# Machine-learning estimates

According to ML-DFT (r2SCAN), Ba3Mg2In4 [C2/m] has a predicted band gap with spin-orbit coupling of 0.00 eV.